Estimated by a model fitted to DFT

4H-SiC, Si-site Sr with an adjacent Si vacancy in the +2 charge state by ML-estimated r2SCAN → migration barrier 4.74 eV
α-Al2O3, interstitial As atoms with charge +3 by ML-HSE06 → migration energy 2.97 eV
Y2O3 in Ia-3, -5 state of K_Y with a neighbouring V_Y, bixbyite by surrogate HSE06 → activation energy for migration 2.52 eV
TiO2, F on interstitial sites, q = +1, rutile by ML-predicted HSE06 → activation energy for migration 2.01 eV